Output of a DFT surrogate (not calculations):

Compound & Space group & Case & Theory & Remark & Result \\
\hline
RhTe$_{2}$/single-layer PtSe$_{2}$ contact & - & - & ML-r²SCAN+rVV10 & - & work per unit area to rigidly separate the interface 0.38 J/m² \\
Pb(111) on LiCl(001) (rock salt structure) & - & - & ML-r²SCAN+rVV10 with HSE06 band edges & - & n-type SBH 3.66 eV \\
film of monoclinic TaAs$_{2}$(100) on hexagonal GaS(0001) & - & - & ML-r²SCAN+rVV10 with HSE06 band edges & this method failed a lab check & n-type SBH 0.73 eV \\
NiTe$_{2}$/single-layer WSSe (S side down) contact & - & - & ML-r²SCAN+rVV10 & - & work per unit area to rigidly separate the interface 0.29 J/m² \\
Pt$_{3}$Sn/InGaAs$_{2}$(001) interface & - & - & ML-r²SCAN with HSE06 band edges & this method failed a lab check & n-type SBH 0.04 eV \\
Ni(100)/single-layer α-In$_{2}$Se$_{3}$ (tetrahedral In down) contact & - & - & ML-r²SCAN+rVV10 with HSE06 band edges & this method failed a lab check & n-type SBH 0.23 eV \\
cubic Lu$_{2}$Ti$_{2}$O$_{7}$(110)/rhombohedral BaTiO$_{3}$(11$\bar{2}$0) & - & - & ML-r²SCAN+rVV10 & this method failed a lab check & work per unit area to separate the interface into two free surfaces 1.22 J/m² \\
a-InSbTe (atomic ratio In:Sb:Te = 10:24:66) & - & - & ML-r²SCAN with HSE06's shift & a learned potential made the glass; this method failed a lab check & predicted Tauc gap 0.69 eV \\
ScRu2Ga & P-3m1 & - & ML-r²SCAN, quasi-harmonic to first order & - & r²SCAN orientation-averaged coefficient of linear thermal expansion at 300 K 9.7 ppm/K \\
Tm3Al4 & Immm & - & ML-r2SCAN meta-GGA & - & bulk modulus B 74 GPa \\
Y$_{5}$In$_{4}$Co & #51 & - & ML-r2SCAN meta-GGA & - & formation energy -0.52 eV atom⁻¹ \\
P21/c Ca3WO6(010) on Pna21 BeSiN2(010) & - & - & ML-r²SCAN+rVV10 with HSE06 band edges & - & E$_{v}$(film) - E$_{v}$(substrate) -1.27 eV \\
Zn$_{8}$Cr$_{12}$PdPt$_{3}$ & #8 & - & ML-r2SCAN meta-GGA & - & plasma frequency 2.08 eV \\
oxygen in rhodium at 400 K & - & - & ML-r2SCAN meta-GGA & - & ΔG$_{seg}$ (bulk → GB) -1.22 eV \\
LaGdGe$_{2}$O$_{7}$ & #14 & - & ML-r2SCAN meta-GGA & - & effective mass of electrons 0.51 m_0 \\
crystalline NbWC$_{2}$ gate electrode on Al$_{2}$O$_{3}$ & - & - & ML-r2SCAN meta-GGA & a learned potential made the glass & unrelaxed W$_{ad}$ 1.10 J/m² \\
Ti$_{8}$Co$_{13}$As$_{8}$ & #119 & (105) facet & ML-r2SCAN meta-GGA & - & surface energy per unit area 1.99 J/m² \\
LiGd2AgAs8O24 & C2/c & - & ML-r2SCAN meta-GGA & - & formation energy -1.69 eV atom⁻¹ \\
Ba$_{2}$CaCr$_{2}$N$_{6}$ & #12 & - & ML-r2SCAN meta-GGA & - & effective mass (holes) 1.73 m_0 \\
crystalline Os$_{3}$Nb gate electrode on Al$_{2}$O$_{3}$ & - & - & ML-r2SCAN meta-GGA & a learned potential made the glass & unrelaxed W$_{ad}$ 2.36 J/m² \\
NbVBr$_{6}$ & #146 & - & ML-r2SCAN meta-GGA & - & predicted energy gap 0.40 eV \\
Rb$_{2}$CeSnSe$_{4}$ & #2 & (010) facet & ML-r2SCAN meta-GGA & - & ionization potential 3.90 eV \\
K$_{3}$Fe(CN)$_{6}$ (potassium ferricyanide) & #14 & - & ML-r2SCAN meta-GGA & without LO-TO splitting & top zone-centre optical mode 2226 cm⁻¹ \\
monolayer h-BN on Pt(110) & - & - & ML-r²SCAN+rVV10 & - & work per unit area to rigidly separate the interface 0.71 J/m² \\